Machine-learning estimates, not calculations

Cu2O (Pn-3m), interstitial chromium diffusion, cuprite, charge +2 by ML-predicted HSE06 => migration barrier 0.63 eV
Al, Y_Al + V_Al complex, fcc by ML-predicted r2SCAN => migration barrier 1.53 eV
CaF2, substitutional Cu on the Ca sublattice diffusing with a Ca vacancy carrying total charge -2, fluorite-type by surrogate r2SCAN => rate-limiting migration barrier 1.84 eV
BN (P63/mmc), Co interstitial [-1], hexagonal by ML-predicted r2SCAN => activation energy for migration 0.22 eV